Estimates for ideal, clean interfaces

Crystal  Method  Remark  Interfacial work of separation [J/m²]
cubic V(110)/tetragonal Na2HgO2(110) interface  ML-estimated r2SCAN+rVV10  this method failed a lab check: work of separation  4.5
tetragonal WSi2(101)/hexagonal Zr(10-10) interface  ML-estimated r2SCAN+rVV10  -  4.18
hexagonal Dy(0001)/cubic Nb3Sn(111) interface  ML-estimated r2SCAN+rVV10  -  2.98
cubic Ti2C(110)/tetragonal NbAs(001) interface  ML-estimated r2SCAN+rVV10  -  3.74
hexagonal ZrB2(10-11)/tetragonal MgTa2O6(100) interface  ML-estimated r2SCAN+rVV10  this method failed a lab check: work of separation  1.62
Fm-3m Al(100) on P42/mnm TaO2(101)  ML-estimated r2SCAN+rVV10  -  1.81
Pnma Co2Si(001) on Fd-3m Si(100)  ML-estimated r2SCAN+rVV10  this method failed a lab check: work of separation  4.15
cubic Co(110)/trigonal Rb2PtC2(10-10) interface  ML-estimated r2SCAN+rVV10  this method failed a lab check: work of separation  0.36
tetragonal Hf3Ge(100)/hexagonal Ti2AlN(0001) interface  ML-estimated r2SCAN+rVV10  -  3.81
hexagonal C(0001)/tetragonal CaGeN2(110) interface  ML-estimated r2SCAN+rVV10  this method failed a lab check: work of separation  0.38
cubic ZrRu(110)/cubic Cu(100) interface  ML-estimated r2SCAN+rVV10  -  3.62
rhombohedral Bi(01-12)/tetragonal NbAs(101) interface  ML-estimated r2SCAN+rVV10  -  1.63
Al(111) bonded to Si-ended La2SiO5(010)  ML-estimated r2SCAN+rVV10  this method failed a lab check: a work of adhesion's change between two substrates  1.04
Y(0001) bonded to B-ended MoB2(0001)  ML-estimated r2SCAN+rVV10  this method has passed no lab check, and failed one on pairs that react  4.48
Fd-3m NdPt2(110) on F-43m YNiSb(110)  ML-estimated r2SCAN+rVV10  this method failed a lab check: work of separation  2.6
cubic Nb3Ge(100)/monoclinic TaSb2(001) interface  ML-estimated r2SCAN+rVV10  -  3.61
Rh(001) bonded to rutile-structured SiO2(100)  ML-estimated r2SCAN+rVV10  this method failed a lab check: a work of adhesion's change between two substrates  0.51
hexagonal Pt2Ge(11-21)/orthorhombic Ge2ON2(100) interface  ML-estimated r2SCAN+rVV10  this method failed a lab check: work of separation  2.24
tetragonal Sr2Nb5O9(001)/tetragonal AlInP2(100) [zincblende (110)] interface  ML-estimated r2SCAN+rVV10  this method failed a lab check: work of separation  0.96
cubic CaF2(110)/cubic BeS(110) interface  ML-estimated r2SCAN+rVV10  -  0.78
Im-3m W(100) on R-3m RbDyO2(10-14)  ML-estimated r2SCAN+rVV10  this method failed a lab check: work of separation  1.71
C2/m Ni3Sn4(001) on P21/m HfS3(001)  ML-estimated r2SCAN+rVV10  this method failed a lab check: work of separation  0.69
rhombohedral RbHoSe2(10-14)/cubic InP(110) interface  ML-estimated r2SCAN+rVV10  -  0.57
P-3m1 CaMg2As2(0001) on P-3m1 MgI2(0001)  ML-estimated r2SCAN+rVV10  -  0.3
cubic ZrB12(110)/rhombohedral RhF3(01-12) interface  ML-estimated r2SCAN+rVV10  this method failed a lab check: work of separation  2.18
cubic TiTc(110)/cubic YNiBi(100) interface  ML-estimated r2SCAN+rVV10  this method failed a lab check: work of separation  2.61
tetragonal V8N(100)/tetragonal ZrAl3(001) interface  ML-estimated r2SCAN+rVV10  -  4.4
orthorhombic Y3TaO7(100)/orthorhombic Ag2O3(010) interface  ML-estimated r2SCAN+rVV10  -  1.78
hexagonal YB2(11-20)/cubic UO3(100) interface  ML-estimated r2SCAN+rVV10  this method failed a lab check: work of separation  2.7
Pm-3m Ba3SnO(110) on I41/a BaMoO4(001)  ML-estimated r2SCAN+rVV10  this method failed a lab check: work of separation  0.56
hexagonal MoC(10-10)/cubic NbIr3(100) interface  ML-estimated r2SCAN+rVV10  -  5.75
CuAu(101) bonded to B-ended W2B(001)  ML-estimated r2SCAN+rVV10  this method has passed no lab check, and failed one on pairs that react  3.07